Neural-network predictions for known or invented materials.

We ran ML-r²SCAN on Li2CuO2F (C2/m) and found that its mean lattice thermal conductivity with one isotope of each element at 300 K by the Boltzmann equation in r2SCAN is 7.1 W/(m K).
We ran ML-r²SCAN+rVV10 on CrBi2SbS6 (P2_1/c) (calculated at 300 K) and found that its isotopically pure lattice thermal conductivity is 1.39 W/(m K).
We ran ML-r²SCAN on ordered BaZr0.2Ti0.8O3 (P-1) (calculated at 300 K) and found that its isotopically pure lattice thermal conductivity is 3.24 W/(m K).
When In3SnPI8 (P-4m2) (at 300 K) is calculated with ML-r²SCAN+rVV10, the isotopically pure lattice thermal conductivity is 0.286 W/(m K).
When Al4BeBaC4 (P2_1/c) (calculated at 300 K) is calculated with ML-r²SCAN, the isotopically pure lattice thermal conductivity is 11.1 W/(m K).
We ran ML-r²SCAN+U on VSeO4F (P-1) (calculated at 300 K) and found that its isotopically pure lattice thermal conductivity is 2.66 W/(m K).
We ran ML-r²SCAN on ordered CuIn0.5Al0.5O2 (I2_12_12_1) (calculated at 300 K) and found that its isotopically pure lattice thermal conductivity is 11.1 W/(m K).
When MgS2 (P21/c) (at 300 K) is calculated with ML-r²SCAN, the isotopically pure lattice thermal conductivity is 7.2 W/(m K).
When NbO2F (Pnma) (calculated at 300 K) is calculated with ML-r²SCAN+rVV10, the isotopically pure lattice thermal conductivity is 5.9 W/(m K).
When SnCa3I2 (C2/m) (temperature: 300) is calculated with ML-r²SCAN+rVV10, the mean lattice thermal conductivity with one isotope of each element at 300 K by the Boltzmann equation in r2SCAN is 0.81 W/(m K).
We ran ML-r²SCAN on Mg2CaP2 (P-3m1) (calculated at 300 K) and found that its isotopically pure lattice thermal conductivity is 8.2 W/(m K).
When Nb2AcLaO8 (I-4) (calculated at 300 K) is calculated with ML-r²SCAN, the isotopically pure lattice thermal conductivity is 2.86 W/(m K).
When Ga2BaO4 (P6_3) is calculated with ML-r²SCAN, the mean lattice thermal conductivity with one isotope of each element at 300 K by the Boltzmann equation in r2SCAN is 1.05 W/(m K).
When Al4PbBaO8 (Imm2) (calculated at 300 K) is calculated with ML-r²SCAN, the isotopically pure lattice thermal conductivity is 2.89 W/(m K).
We ran ML-r²SCAN on VCuCs2O4 (P-1) (temperature: 300) and found that its mean lattice thermal conductivity with one isotope of each element at 300 K by the Boltzmann equation in r2SCAN is 0.73 W/(m K).
When Re2Ca6ON6 (R-3) (calculated at 300 K) is calculated with ML-r²SCAN, the isotopically pure lattice thermal conductivity is 5.2 W/(m K).
When ordered Tl2SiS2.5Se0.5 (P2_1) (temperature: 300) is calculated with ML-r²SCAN+rVV10, the mean lattice thermal conductivity with one isotope of each element at 300 K by the Boltzmann equation in r2SCAN is 0.318 W/(m K).
We ran ML-r²SCAN+rVV10 on GaLiGeSe4 (Pc) (calculated at 300 K) and found that its isotopically pure lattice thermal conductivity is 3.8 W/(m K).
When Mn3CoMgO8 (C2/m) (calculated at 300 K) is calculated with ML-r²SCAN+U, the isotopically pure lattice thermal conductivity is 21.1 W/(m K).
When WScMnO6 (I-42m) (calculated at 300 K) is calculated with ML-r²SCAN+U, the isotopically pure lattice thermal conductivity is 4.9 W/(m K).
When CsSb3O8 (P4/mmm) (calculated at 300 K) is calculated with ML-r²SCAN, the isotopically pure lattice thermal conductivity is 4.4 W/(m K).
We ran ML-r²SCAN+rVV10 on SrBaGeS4 (P2_1/m) (calculated at 300 K) and found that its isotopically pure lattice thermal conductivity is 0.69 W/(m K).
We ran ML-r²SCAN on Y2OS2 (P2_1/c) (calculated at 300 K) and found that its isotopically pure lattice thermal conductivity is 4.1 W/(m K).
We ran ML-r²SCAN on Re2CrMgAg2B6P12 (P31m) and found that its mean lattice thermal conductivity with one isotope of each element at 300 K by the Boltzmann equation in r2SCAN is 7.6 W/(m K).